ML-r²SCAN+rVV10 gives BaAgS₃ [P2₁] (calculated at 300 K) a lattice thermal conductivity in 100 nm grains of 0.82 W/(m K).

ML-DFT-r2SCAN predicts that BaMgTiMnPd [Cmmm] has a volume of 23.8 Å³/atom.

ML-DFT-r2SCAN gives CuGaY₄S₈ [F-43m] a Poisson ratio of 0.317.

ML-DFT-r2SCAN predicts that Ho₂CF₂ [P-3m1] has a distance to the next valence band of 0.001 eV.

ML-DFT-r2SCAN predicts that SrCrMnSe3 [P21/m] has a states at Fermi level of 0.175 per eV per atom.

ML-DD-r²SCANH predicts that MgGa3SiP5 [P21] has an excess of the least direct gap over the band gap by DD-r2SCANH of 0.049 eV.

ML-r²SCAN with HSE06 band edges gives ScB12 on ZnO(000-1) (remark: this method failed a lab check) a hole barrier of 2.69 eV.

ML-r²SCAN+rVV10 gives OsC₂Br₂ [P-1] a Poisson ratio of 0.257.

ML-DFT-r2SCAN predicts that GaPt₉Sc₂ [P4/mmm] has an interband ε2 (3 eV) of 21.0.

ML-r²SCAN+rVV10 gives PdSeI [P4₂/mmc] a least unscreened plasma energy over polarisations of 1.12 eV.

ML-DFT-r2SCAN gives Ca₂Fe₃Ir [P6₃/mmc] a reflectance (450 nm) of 49.7 %.

ML-DFT-r2SCAN predicts that Y₂Mg₅Cd₂Se₁₀ [P2₁2₁2] has a mean phonon frequency of 151 cm-1.

ML-DFT-r2SCAN gives PGaAl [P-43m] a reflectance (650 nm) of 35.2 %.

ML-DFT-HSE06 gives Tl₂PaSe₃ [C2/m] an estimated least direct gap of 2.08 eV.

ML-DFT-r2SCAN predicts that Mg₇Sc₁₆Al₂₄Si [P2] has a reflectance (dip in reflectance) of 54.2 %.

ML-DFT-r2SCAN gives Zn₂GaFe₃Ni₁₈ [Fm-3m] an interband ε2 (3 eV) of 12.1.